Estimated by a model fitted to DFT

formula	functional	remark	result
Pnnm Pd2B(101) on P63/mmc Hf3Al3C5(0001)	ML-r2SCAN+rVV10	-	interface separation energy 3.4 J m⁻²
tetragonal Pd4Se(001)/marcasite-type CuSe2(010) junction	ML-r2SCAN+rVV10	-	interface separation energy 2.1 J m⁻²
cubic TaC(100)/monoclinic ZrO2(110) junction	ML-r2SCAN+rVV10	this method failed a lab check: work of separation	interface separation energy 1.3 J m⁻²
cubic TbNiSb(110)/cubic ZnSe(110) junction	ML-r2SCAN+rVV10	-	interface separation energy 1.1 J m⁻²
TaN(10-10) (P-62m)/orthorhombic ZrTe5(021) junction	ML-r2SCAN+rVV10	-	interface separation energy 1.8 J m⁻²
Ir(111) on Ta-ended Ta2B(001) (CuAl2 structure)	ML-r2SCAN+rVV10	this method has passed no lab check, and failed one on pairs that react	work of interfacial separation per unit area 6.1 J m⁻²
bcc Na(110)/α-Al(100) junction	ML-r2SCAN+rVV10	-	interface separation energy 1.1 J m⁻²
orthorhombic CaAg(111)/CrB-type TaB(111) junction	ML-r2SCAN+rVV10	-	interface separation energy 2.3 J m⁻²
Pm-3n Nb3Pt(110) on Ama2 Sr2SnS4(100)	ML-r2SCAN+rVV10	this method failed a lab check: work of separation	interface separation energy 2.7 J m⁻²
cubic SrTl(110)/α-Pt2Si(112) junction	ML-r2SCAN+rVV10	-	interface separation energy 2.7 J m⁻²
Fd-3m Fe3O4(100) on P4/mmm TiAl(001)	ML-r2SCAN+rVV10	-	interface separation energy 3.9 J m⁻²
orthorhombic NiSi(001)/monoclinic LaNbO4(22-1) junction	ML-r2SCAN+rVV10	this method failed a lab check: work of separation	interface separation energy 1.2 J m⁻²
orthorhombic SrCaSn(001)/hexagonal WSe2(0001) junction	ML-r2SCAN+rVV10	-	interface separation energy 0.6 J m⁻²
monoclinic Pd5B2(100)/hexagonal AlN(11-20) junction	ML-r2SCAN+rVV10	this method failed a lab check: work of separation	interface separation energy 2.3 J m⁻²
cubic LaZn(100)/orthorhombic LaFeO3(100) junction	ML-r2SCAN+rVV10	this method failed a lab check: work of separation	interface separation energy 2.2 J m⁻²
Pu2C3-type Y2C3(110)/hexagonal Ru(0001) junction	ML-r2SCAN+rVV10	-	interface separation energy 2.8 J m⁻²
fcc Pt(110)/cubic PtP2(110) junction	ML-r2SCAN+rVV10	this method failed a lab check: work of separation	interface separation energy 4.3 J m⁻²
orthorhombic Ti9Se2(010)/monoclinic InTaO4(11-1) junction	ML-r2SCAN+rVV10	this method failed a lab check: work of separation	interface separation energy 2.2 J m⁻²
cubic CsAu(110)/tetragonal La2O2Te(103) junction	ML-r2SCAN+rVV10	-	interface separation energy 0.6 J m⁻²
Zr(0001)/wurtzite-type AlN(10−10) stack	ML-r2SCAN+rVV10	this method failed its lab check	work of interfacial separation per unit area 2.9 J m⁻²
orthorhombic TiGe2(111)/rhombohedral Sr2NI(10-14) junction	ML-r2SCAN+rVV10	this method failed a lab check: work of separation	interface separation energy 1 J m⁻²
monoclinic ZrTe3(001)/cubic ScPt(110) junction	ML-r2SCAN+rVV10	-	interface separation energy 1.2 J m⁻²
cubic CoAl(110)/monoclinic CuAl(10-1) junction	ML-r2SCAN+rVV10	-	interface separation energy 3.3 J m⁻²
Rh(001)/N-terminated δ-MoN-type MoN(11−20) stack	ML-r2SCAN+rVV10	this method has passed no lab check, and failed one on pairs that react	work of interfacial separation per unit area 2.8 J m⁻²